Machine-learning estimates, not calculations

formula & method & remark & work of separation [J/m²] \\
\hline
film of IrSi(011) (Pnma) on GaP(100) (F$\bar{4}$3m) & ML-estimated r2SCAN+rVV10 & this method failed a lab check: work of separation & 2.04 \\
I4/mmm Pt2Si(100) on Fm-3m TaN(100) & ML-estimated r2SCAN+rVV10 & - & 2.56 \\
film of Mo$_{5}$Si$_{3}$(110) (I4/mcm) on NbAu$_{2}$(10$\bar{1}$0) (P6/mmm) & ML-estimated r2SCAN+rVV10 & - & 4.42 \\
P63/mmc Nb4AlC3(0001) on I41/a SrAu2O4(112) & ML-estimated r2SCAN+rVV10 & this method failed a lab check: work of separation & 5.48 \\
film of GaGeTe(0001) (R$\bar{3}$m) on TlBiS$_{2}$(0001) (R$\bar{3}$m) & ML-estimated r2SCAN+rVV10 & - & 0.22 \\
film of SrCaSi(001) (Pnma) on ScAlN$_{2}$(010) (Pmc2$_{1}$) [wurtzite (10-10)] & ML-estimated r2SCAN+rVV10 & - & 1.27 \\
Cmcm VB(010) on F-43m GaSb(110) & ML-estimated r2SCAN+rVV10 & this method failed a lab check: work of separation & 2.91 \\
R-3m SnSb2Te4(0001) on P63mc CdS(0001)B & ML-estimated r2SCAN+rVV10 & - & 0.34 \\
film of V$_{3}$Si(100) (Pm$\bar{3}$n) on SrSi$_{6}$N$_{8}$(100) (Imm2) & ML-estimated r2SCAN+rVV10 & this method failed a lab check: work of separation & 3.24 \\
Pb(001) deposited on SnO$_{2}$(110) (rutile type) & ML-estimated r2SCAN+rVV10 & this method failed a lab check: a work of adhesion's change between two substrates & 0.98 \\
P6/mmm FeSn(10-10) on Fdd2 PtF4(010) & ML-estimated r2SCAN+rVV10 & this method failed a lab check: work of separation & 3.11 \\
film of LaSn$_{3}$(111) (Pm$\bar{3}$m) on Mg$_{2}$Ge(111) (Fm$\bar{3}$m) & ML-estimated r2SCAN+rVV10 & this method failed a lab check: work of separation & 0.89 \\
film of LuPd(100) (Pm$\bar{3}$m) on Sr$_{3}$BiN(100) (Pm$\bar{3}$m) & ML-estimated r2SCAN+rVV10 & this method failed a lab check: work of separation & 1.19 \\
film of LaCuOS(001) (P4/nmm) on KHgF$_{3}$(100) (Pm$\bar{3}$m) & ML-estimated r2SCAN+rVV10 & - & 1.42 \\
film of TmAu(110) (Pm$\bar{3}$m) on YZn(111) (Pm$\bar{3}$m) & ML-estimated r2SCAN+rVV10 & - & 2.22 \\
film of Pd$_{7}$Se$_{2}$(10$\bar{1}$) (P2$_{1}$/c) on PdCu$_{3}$(100) (Pm$\bar{3}$m) & ML-estimated r2SCAN+rVV10 & - & 3.2 \\